Estimates from a network trained on simulations for known or invented materials (not first-principles results)

1. orthorhombic As3SnB2 (Pnma), (100) slab: ML-r2SCAN workfunction 4.83 eV
2. hexagonal Mn2PtAu6 (P-62m): ML-r2SCAN estimated VBM–CBM gap 0.00 eV